Surrogate-model predictions

At the ML-estimated HSE06 level, a pair made of Si-site Ge and Si-site Zn in beta-Si3N4 shows a pairing energy (isolated defects minus complex) for p-type limit, E_F = E_v of 0.08 eV. According to surrogate HSE06, a pair made of In-site Mn and In-site Si in bixbyite In2O3 has a pairing energy (isolated defects minus complex) for neutral defects of 0.19 eV. According to ML-predicted HSE06, a pair made of Cu-site Ga and Co in an interstitial position in cuprite (Cu2O) has a pairing energy (isolated defects minus complex) for neutral defects of 0.36 eV. At the surrogate HSE06 level, a pair made of B-site Cu and B-site Mg in h-BN (remark: shallow levels aren't counted) shows a transition level ε(0/1−) measured down from the CBM of 3.56 eV. According to ML-predicted HSE06, a pair made of the Hf self-interstitial and Na in an interstitial position in baddeleyite-type HfO2 has a pairing energy (isolated defects minus complex) for n-type limit, E_F = E_c of 0.64 eV. At the ML-predicted r2SCAN level, Ga_i diffusion in yttrium aluminum oxide (Y3Al5O12) (space group Ia-3d) (garnet, q = +1) shows a migration barrier of 0.66 eV. According to estimated HSE06, Br on O's site next to F on O's site in α-quartz SiO2 (space group P3221) has a pairing energy (isolated defects minus complex) for (Br_O-F_O)²⁻ formed from Br_O¹⁻ + F_O¹⁻ of 0.13 eV. According to ML-estimated HSE06, a pair made of an Ag substitutional and O in an interstitial position in Si has a pairing energy (isolated defects minus complex) for (Ag_Si-O_i)⁰ formed from Ag_Si⁰ + O_i⁰ of 0.5 eV. According to estimated HSE06, Te_i diffusion in aluminum oxide (Al2O3) (space group C2/m) (θ-phase, q = 0) has a migration barrier of 0.3 eV. At the ML-estimated r2SCAN level, Si_i diffusion in tungsten selenide (WSe2) (space group P63/mmc) (bulk 2H, q = 0) shows a migration barrier of 1.03 eV. At the ML-predicted HSE06 level, a pair made of Al-site Fe and Al-site Si in aluminum nitride (AlN) shows a pairing energy (isolated defects minus complex) for (Fe_Al-Si_Al)⁰ formed from Fe_Al¹⁻ + Si_Al¹⁺ of 0.7 eV. At the ML-predicted HSE06 level, a pair made of Zn-site Cd and Be in an interstitial position in zinc selenide (ZnSe) shows a pairing energy (isolated defects minus complex) for (Cd_Zn-Be_i)⁰ formed from Cd_Zn⁰ + Be_i⁰ of 0.17 eV. At the estimated r2SCAN level, Sn_i diffusion in magnesium oxide (MgO) (q = 0) shows a migration barrier of 0.57 eV. According to estimated HSE06, a pair made of Sn-site Sb and vanadium in an interstitial position in rutile SnO2 (space group P42/mnm) has a pairing energy (isolated defects minus complex) for (Sb_Sn-vanadium_i)⁰ formed from Sb_Sn¹⁺ + vanadium_i⁰ + e⁻ of 0.17 eV. At the estimated HSE06 level, interstitial Cr next to interstitial Cu in zinc-blende ZnS (space group F-43m) (remark: shallow levels aren't counted) shows a transition level ε(2+/1+) measured from the VBM of 1.63 eV. At the estimated HSE06 level, interstitial Al next to interstitial Cu in zinc-blende AlAs (space group F-43m) shows a pairing energy (isolated defects minus complex) for n-type limit, E_F = E_c of 1.18 eV.